These calculated values have been blurred a little, so none is exact

At the approximate HSE06 level, a Ga_Al substitution next to a Zn atom occupying an Al site in α-Al2O3 [R-3c] shows a ε(+1/0) referenced to the valence band edge of 0.67 eV.
At the approximate HSE06 level, La on Hf's site next to Ta on Hf's site in polar orthorhombic HfO2 (remark: some electrons of La_Hf–Ta_Hf(-4) may be the host's own; La_Hf–Ta_Hf(-4) may not be converged) shows a -3/-4 level, VBM-referenced of 5.38 eV.